{"compound": "Al8S3P3N", "space_group": "R-3m", "method": "ML-r²SCAN+rVV10", "B [GPa]": 79}